ML estimates for possibly hypothetical materials (not calculations)

ML-r2SCAN with HSE06 band edges run on cubic Mg3Al2Si3O12 (Ia-3d, No. 230), Pd(Mg) (remark: further charges may be stable) finished: donor level (0/+) below Ec = 5.07 eV